Neural-network predictions for materials that may not exist (not calculations):

Compound	Method	Remark	Work of separation per unit area [J/m2]
aluminum(100) grown on magnesium hydride (110), coincidence cell 3	ML-r²SCAN+rVV10	this method failed a lab check	0.76